Be3AlAg2BiSe7 [#2] by ML-r2SCAN+rVV10 → frequency of the uppermost LO branch as q → 0 547 1/cm
Ba2Cu6As3 [#189] by ML-DFT-r2SCAN → reflectance at 633 nm 41.1 %
Sc2Y3AgAs4 [#115] by ML-DFT-r2SCAN → ρλ along the worst axis 70 ×10⁻¹⁶ Ω m²
ScV9Fe7Pt6Au [P3m1] by ML-DFT-r2SCAN → inverse volume compressibility 162 GPa
La2RuAu3In4 [P-4m2] by ML-DFT-r2SCAN → imaginary part of the interband dielectric function at 3 eV 10.0
Y2RhIr [#123] by ML-DFT-r2SCAN → density of states at the Fermi level with spin-orbit coupling 0.347 per eV per atom
Th4PdCu3 [#25] by ML-DFT-r2SCAN → magnetisation μ_0M 0.026 T
In8S [#189] by ML-DFT-r2SCAN → LSPR quality factor −ε′/ε″ (λ = 633 nm) 1.09